formula, theory, remark, threshold voltage shift ΔVth [V]
amorphous SiO2/HfO2 with an oxide layer of 75% Ba and 25% La, ML-r²SCAN, a learned potential made the glass; this method failed a lab check; the HfO2 is largely crystalline, -1.213
amorphous SiO₂/HfO₂ interface modified by an oxide layer of 50 at.% Li and 50 at.% La on a cation basis, ML-r²SCAN, a learned potential made the glass; this method failed a lab check; the HfO2 is largely crystalline, -0.775
amorphous SiO₂/HfO₂ interface modified by an oxide layer of 75 at.% Ho and 25 at.% Be on a cation basis, ML-r²SCAN, a learned potential made the glass; this method failed a lab check; the HfO2 is largely crystalline, -0.279
amorphous SiO₂/HfO₂ interface modified by an oxide layer of 75 at.% La and 25 at.% Yb on a cation basis, ML-r²SCAN, a learned potential made the glass; this method failed a lab check; the HfO2 is largely crystalline, -0.557
amorphous SiO₂/HfO₂ interface modified by an oxide layer of 75 at.% Ag and 25 at.% P on a cation basis, ML-r²SCAN, a learned potential made the glass; this method failed a lab check; the HfO2 is largely crystalline, -0.903
amorphous SiO2/HfO2 with an oxide layer of 50% Tl and 50% Ca, ML-r²SCAN, a learned potential made the glass; this method failed a lab check; the HfO2 is largely crystalline, -1.044
amorphous SiO₂/HfO₂ interface modified by an oxide layer of 75 at.% Po and 25 at.% Zr on a cation basis, ML-r²SCAN, a learned potential made the glass; this method failed a lab check; the HfO2 is largely crystalline, -0.782
stack with a mixed oxide of tantalum (50%) and tungsten (50%) between amorphous SiO₂ and amorphous HfO₂ at a coverage of 3.6×10¹⁴ cations/cm², ML-r²SCAN, a learned potential made the glass; this method failed a lab check; the HfO2 is largely crystalline, -0.231
stack with a mixed oxide of dysprosium (50%) and thulium (50%) between amorphous SiO₂ and amorphous HfO₂ at a coverage of 10.9×10¹⁴ cations/cm², ML-r²SCAN, a learned potential made the glass; this method failed a lab check; the HfO2 is largely crystalline, -0.316
amorphous SiO₂/HfO₂ interface modified by an oxide layer of 75 at.% In and 25 at.% Dy on a cation basis, ML-r²SCAN, a learned potential made the glass; this method failed a lab check; the HfO2 is largely crystalline, -0.197
amorphous SiO2/HfO2 with an oxide layer of 75% Mg and 25% Cs, ML-r²SCAN, a learned potential made the glass; this method failed a lab check; the HfO2 is largely crystalline, -0.841
a-SiO₂/lead oxide/a-HfO₂ heterostructure, ML-r²SCAN, a learned potential made the glass; this method failed a lab check; the HfO2 is largely crystalline, -0.914
amorphous SiO₂/HfO₂ interface modified by an oxide layer of 50 at.% Tb and 50 at.% Y on a cation basis, ML-r²SCAN, a learned potential made the glass; this method failed a lab check; the HfO2 is largely crystalline, -0.406
amorphous SiO₂/HfO₂ interface modified by an oxide layer of 75 at.% Nd and 25 at.% Dy on a cation basis, ML-r²SCAN, a learned potential made the glass; this method failed a lab check; the HfO2 is largely crystalline, -0.538
amorphous SiO₂/HfO₂ interface modified by an oxide layer of 75 at.% Nb and 25 at.% Ce on a cation basis, ML-r²SCAN, a learned potential made the glass; this method failed a lab check; the HfO2 is largely crystalline, -0.384
amorphous SiO₂/HfO₂ interface modified by an oxide layer of 75 at.% V and 25 at.% Rb on a cation basis, ML-r²SCAN, a learned potential made the glass; this method failed a lab check; the HfO2 is largely crystalline, -0.885